Estimates for ideal, clean interfaces

[estimated r2SCAN+rVV10] ZnO(11-20)/AlInN2(100) [wurtzite (11-20)]: ideal work of separation = 3.67 J m-2
[estimated r2SCAN+rVV10] Tm(10-10)/Nb6C5(11-1): ideal work of separation = 3.76 J m-2
[estimated r2SCAN+rVV10] Pm-3m Ti3AlC(111) on Fm-3m Pt(111): ideal work of separation = 5.95 J m-2
[estimated r2SCAN+rVV10] TiO2(101) (P4_2/mnm)/WSe2(0001): ideal work of separation = 0.34 J m-2
[estimated r2SCAN+rVV10] Pm-3m FeNi3(111) on Pm-3m SrHg(111): ideal work of separation = 2.23 J m-2
[estimated r2SCAN+rVV10] PtGeSe(010)/cubic ZrO2(110): ideal work of separation = 0.53 J m-2
[estimated r2SCAN+rVV10] Pm-3m NbIr3(110) on Im-3m Ta(110): ideal work of separation = 6.06 J m-2
[estimated r2SCAN+rVV10] Ta2O5(100)/Ag2SO4(001): ideal work of separation = 1.26 J m-2